Estimated by a model fitted to DFT

ML-HSE06 predicts that a Mn atom occupying a Hf site next to W at a Hf site in monoclinic HfO2 (P21/c) has a binding energy (positive if they attract) (Mn_Hf(-1) + W_Hf(+1) → Mn_Hf–W_Hf(0)) of 1.05 eV.